## Sr3LaFe4O12 (Im-3m)
ML-r2SCAN+U results
intraband plasma frequency: 3.16 eV

## ScBe₄NbZnH (Pmn2₁)
ML-DFT-r2SCAN results
intraband plasma frequency: 3.70 eV

## MnGa₂Co₂Te₃Pt₃ (R32)
ML-r2SCAN, from the Fermi surface results
mean intraband plasma frequency: 2.75 eV

## TiCo₃Ga₂ (I-43d)
ML-DFT-r2SCAN results
intraband plasma frequency: 2.55 eV

## Ni2CuSi4 (Cmcm)
ML-DFT-r2SCAN results
intraband plasma frequency: 5.01 eV

## CaGa₄Cu₁₄Sn₇Rh₇ (P4/mmm)
ML-DFT-r2SCAN results
intraband plasma frequency: 4.19 eV

## Ca4MgPt (F-43m)
ML-DFT-r2SCAN results
intraband plasma frequency: 2.27 eV

## SrLaAg6 (C2/m)
ML-DFT-r2SCAN results
intraband plasma frequency: 3.90 eV

## Th₈Bi₃Sb₃ (C2)
ML-r2SCAN+rVV10 results
intraband plasma frequency: 2.35 eV

## LaEuNi₈As₄ (P2/m)
ML-DFT-r2SCAN results
intraband plasma frequency: 2.35 eV

## Pr2Sc6Ga16Si4Ru11 (P1)
ML-DFT-r2SCAN results
intraband plasma frequency: 1.78 eV

## Ba₃Zn₄Ga₂ (C2/m)
ML-DFT-r2SCAN results
intraband plasma frequency: 2.88 eV

## Ti₃AgGa₃ (Cmcm)
ML-DFT-r2SCAN results
intraband plasma frequency: 2.49 eV

## La₂ZrTiZn₃Si₄Pt₅ (I4/mmm)
ML-DFT-r2SCAN results
intraband plasma frequency: 3.22 eV

## PrFe₂SiP (I4mm)
ML-DFT-r2SCAN results
intraband plasma frequency: 2.22 eV

## Cu2AgP2 (Cmcm)
ML-r2SCAN+rVV10 results
intraband plasma frequency: 4.85 eV